Values estimated by a neural network for known or invented materials (not first-principles results):

an ML model of a learned potential run on amorphous Se55Ge28Si17 finished: density = 3.95 g/cm³
an ML model of a learned potential run on amorphous Se51Ge35Si14 finished: density = 4.13 g/cm³